# Output of a DFT surrogate for known or invented materials (not calculations)

Compound & Symmetry & Case & Method & Remark & Result \\
\hline
tungstia (WO$_3$) & P2$_1$/c, monoclinic & antimony-on-tungsten substitution & an ML model of the study of a defect (r²SCAN, against HSE06's band edges) & further charges may be stable & defect formation energy at mid-gap under the most favorable growth conditions 1.04 eV \\
Cd$_4$Nb$_7$Pu$_7$Rb$_7$Se$_3$O$_{43}$ & Imm2, orthorhombic & - & ML-r2SCAN & - & formation energy from the elements -2.53 eV atom⁻¹ \\
cesium metatantalate (CsTaO$_3$) & C2/m, monoclinic & - & ML-PBE0 & - & static relative permittivity 16.1 \\
interface of In$_{0.125}$Ga$_{0.875}$As with Zn$_{0.75}$Mg$_{0.25}$S$_{0.5}$Se$_{0.5}$, pseudomorphic on GaAs(110) & - & - & ML-HSE06 + spin-orbit coupling & this method failed a lab check & conduction-band offset (second layer minus the first layer) 0.22 eV \\
K/β-Ga$_2$O$_3$(010) & - & - & ML-r²SCAN with HSE06 band edges & this method failed a lab check & n-type Schottky barrier 0.35 eV \\
Tl$_4$GeSe$_4$ & P4/ncc, tetragonal & - & ML-r²SCAN+rVV10 & - & B$_0$ 24.0 GPa \\
Ni(111) on SrF2(111) (fluorite structure) & - & - & ML-r²SCAN+rVV10 with HSE06 band edges & - & n-type Schottky barrier 3.50 eV \\
VNi$_2$Ga/GaN(0001) & - & - & ML-r2SCAN & - & interfacial energy γ 1.69 J/m^2 \\